formula	symmetry	system	functional	remark	result
VInSi3B4Te	R-3m	-	ML-r²SCAN	-	bulk modulus K 81 GPa
GaSb/MgSeTe (75% Te) (substrate: InAs0.5P0.5(001))	-	-	ML-HSE06 + spin-orbit coupling	this method failed a lab check	conduction band offset Ec(MgSe0.25Te0.75) − Ec(GaSb) 0.45 eV
orthorhombic intermetallic MoNiRh (110) surface	Imm2, No. 44	-	ML-RPBE	-	energy of adsorption of HCOO (GGA-RPBE) -1.38 eV
orthorhombic cesium zinc selenide (Cs2ZnSe2)	Ibam, No. 72	(100) surface plane	ML-r²SCAN+rVV10	-	VBM depth below vacuum 3.30 eV
monoclinic Gd4V5Ga2Cu3O20	C2/m, No. 12	-	ML-r²SCAN+U and HSE06	-	static k value 24.4
Sm0.9Ta0.1O1.6 on top of GaAs	-	-	ML-r²SCAN with hybrid band edges	a learned potential made the glass; this method failed a lab check; 4f levels left out	conduction band offset Ec(Sm0.9Ta0.1O1.6) − Ec(GaAs) 1.77 eV
YNb3O6	C2/m	-	ML-HSE06	-	estimated energy gap 1.18 eV
Na3MnO4	Pmn21	-	ML-r²SCAN+U+rVV10	-	estimated energy gap 2.16 eV
glassy Ge29Si4Te54S13	-	-	ML-r²SCAN+D3	a learned potential made the glass	formation energy per atom (ΔEf) -0.02 eV/atom
Zn3Si5C2N6	I-43m	-	ML-r²SCAN	-	G-modulus 136 GPa
cubic cobalt manganese sulfide (CoMn2S4)	Fd-3m, No. 227	-	ML-r²SCAN	-	bulk modulus K 78 GPa
amorphous SiO2/HfO2 with an oxide layer of 75% Pb and 25% W	-	-	ML-r²SCAN	a learned potential made the glass; this method failed a lab check; the HfO2 is largely crystalline	ΔVT -0.729 V
Hf0.6Sc0.4S1.1N0.47 on top of GaN	-	-	ML-r²SCAN with hybrid band edges	a learned potential made the glass; this method failed a lab check	conduction band offset Ec(Hf0.6Sc0.4S1.1N0.47) − Ec(GaN) 0.73 eV
glassy As10Ge4S63Se23	-	-	an ML model of a learned potential	-	mass density 2.77 g/cc
monolayer MoTe2/Bi(0001) interface	-	-	ML-r²SCAN+rVV10 with HSE06 band edges	this method failed a lab check	electron injection barrier 0.30 eV
Er2S3	P21/m	-	ML-HSE06	-	high-frequency dielectric constant 5.89
orthorhombic intermetallic MgV3Cr5In5	Cmmm, No. 65	-	ML-r²SCAN	-	G-modulus 47.6 GPa
trigonal MgIn2SiTc2Sn3	P-3, No. 147	neutral magnesium vacancy (V_Mg), Mg-rich limit	ML-r²SCAN	-	defect formation enthalpy ΔHf 1.36 eV
monolayer WSSe (S side down)/Ag(100) interface	-	-	ML-r²SCAN+rVV10	-	unrelaxed W_sep 0.70 J/m2
orthorhombic Cs4TaV7Co12O40	Pmm2, No. 25	-	ML-r²SCAN+U	-	estimated energy gap 1.82 eV
InAs/HgZnTe (18.75% Hg) (substrate: AlAs0.25Sb0.75(110))	-	-	ML-HSE06 + spin-orbit coupling	this method failed a lab check	conduction band offset Ec(Hg0.1875Zn0.8125Te) − Ec(InAs) 1.26 eV
triclinic Ca12P6BrCl2F3	P-1, No. 2	-	ML-r²SCAN+rVV10	-	effective mass of electrons 0.61 mₑ
ReSc on amorphous HfSiO4	-	-	ML-r²SCAN	a learned potential made the glass	rigid work of separation 2.90 J/m2
Na2SbF5	P212121	-	ML-r²SCAN	-	estimated energy gap 5.34 eV
amorphous Lu43Zr43La14 oxide	-	-	ML-r²SCAN with HSE06's shift	a learned potential made the glass; this method failed a lab check	estimated Tauc gap energy ET 5.25 eV
InAlN (18.75% In)/AlN (substrate: ZnO(10−10))	-	-	ML-HSE06 + spin-orbit coupling	this method failed a lab check	conduction band offset Ec(AlN) − Ec(In0.1875Al0.8125N) 0.91 eV
cubic thorium iron nickel boride (Th3Fe3Ni13B7)	P4332, No. 212	-	ML-r²SCAN	-	plasma energy 1.77 eV
amorphous SiO2/HfO2 with an oxide layer of 50% Al and 50% Ga	-	-	ML-r²SCAN	a learned potential made the glass; this method failed a lab check; the HfO2 is largely crystalline	ΔVT 0.166 V
glassy Y0.44Si0.44Ti0.12O1.362N0.279	-	-	ML-r²SCAN	a learned potential made the glass	estimated electronic band gap taking tail states into account 2.76 eV
In0.9375Al0.0625As0.5625P0.4375/CdS0.6875Se0.125Te0.1875 on GaSb(001)	-	-	ML-HSE06 + spin-orbit coupling	this method failed a lab check	valence band offset Ev(In0.9375Al0.0625As0.5625P0.4375) − Ev(CdS0.6875Se0.125Te0.1875) 0.58 eV
orthorhombic KAlTaO3F3	I212121, No. 24	-	ML-HSE06	-	estimated energy gap 6.35 eV
rhombohedral titanium niobium carbide (TiNb2C2)	R-3m, No. 166	-	ML-r²SCAN	-	room-temperature resistivity 19.1 micro-ohm cm